Crystal & Theory & Remark & Electron barrier [eV] \\
\hline
Pb (100) [Fm3̄m]/LiI (100) [Fm3̄m] contact & ML-r2SCAN+rVV10 with HSE06 band edges & this method failed a lab check & 2.5 \\
P6/mmm ThIr5(0001) on I-42d CaGeN2(100) & ML-r2SCAN+rVV10 with HSE06 band edges & this method failed a lab check & 2.3 \\